Estimated by a model fitted to DFT

tetragonal NbP(103) deposited on cubic BaO(100) by surrogate r2SCAN+rVV10 (remark: this method failed a lab check: work of separation) → work of separation 0.88 J m⁻²
tetragonal Ba₂CaWO₆(101) deposited on cubic MgAl₂O₄(111) by surrogate r2SCAN+rVV10 → work of separation 3.54 J m⁻²
TiN(001) on Li2CO3(001) (zabuyelite structure) by surrogate r2SCAN+rVV10 (remark: this method failed a lab check: a work of adhesion's change between two substrates) → work of separation 0.54 J m⁻²
monoclinic InTaO₄(110) deposited on trigonal SiO₂(10-10) by surrogate r2SCAN+rVV10 → work of separation 2.55 J m⁻²